Surrogate-model predictions

| compound | system | method | binding energy (positive if they attract) (Ga_C(0) + Ge_Si(0) → Ga_C–Ge_Si(0)) [eV] |
|---|---|---|---|
| 4H-SiC | nearest-neighbor pair of Ge in place of one Si atom and Ga in place of one C atom | ML-HSE06 | 0.06 |